ML-r2SCAN+rVV10 with HSE06 band edges gives I-42d CuGaS2 (110) covered by Fm-3m KCl (100) a valence offset (film less substrate) of -2.66 eV.